A fitted model's guesses (not first-principles results)

When hexagonal Ba2Cd2OSb2 (space group P63/mmc) is calculated with ML-r2SCAN meta-GGA, the electronic permittivity is 10.2.
When MgHgSi2As4 (space group I-42m) is calculated with ML-HSE06 hybrid DFT, the electronic permittivity is 11.5.